## Ga3Ti5Y3As in R-3c
ML-r²SCAN results
product of resistivity and electron mean free path along the most favourable axis: 31.3 ×10⁻¹⁶ Ω m²

## AgYTe2 in I-42d, Zr on Y's site, in the growth that favours it most
ML-r2SCAN+rVV10 with HSE06 band edges results
remark: further charges may be stable
formation energy in the +1 charge state with the Fermi level at the valence band maximum: -0.07 eV

## amorphous Fe75B19Nb6
ML-r²SCAN results
remark: a learned potential made the glass
mean bond length: 2.507 Å

## La2SiCl2 in P-3m1
ML-r2SCAN+rVV10 results
energy separation between the two lowest conduction bands: 1.75 eV